Estimates for ideal, clean interfaces

the Al (111)/LaGaO3 (120) interface was studied in surrogate r²SCAN+rVV10 (remark: this method failed a lab check: a work of adhesion's change between two substrates), where its interfacial work of separation equals 1.2 J/m^2.

Within surrogate r²SCAN+rVV10, the SnO2 (110)/YNiSb (110) interface is found to have an interfacial work of separation of 1.8 J/m^2.

the PdSb2 (111)/CuNbO3 (021) interface was studied in surrogate r²SCAN+rVV10 (remark: this method failed a lab check: work of separation), where its interfacial work of separation equals 1 J/m^2.

Within surrogate r²SCAN+rVV10, the ScSi (010)/CuAu3 (110) interface is found to have an interfacial work of separation of 3.1 J/m^2.